Predictions of a model fitted to DFT for materials that may not exist (not calculations)

Within ML-r2SCAN, monoclinic CaNSi<sub>2</sub>O<sub>7</sub> [C2] is found to have a c<sub>V</sub>(298 K) of 0.76 J g⁻¹ K⁻¹.
Ni3(PO4)2 [P21/c] was studied in ML-r²SCAN+U, where its elastic modulus equals 158 GPa.
YPdGa2 [Immm] was studied in ML-r2SCAN, where its absorptive part ε<sub>2</sub> of the complex permittivity for 633 nm light equals 19.
tetragonal La-Cu-Zr compound LaCuZr [P4mm] was studied in ML-r2SCAN, where its L* value equals 82.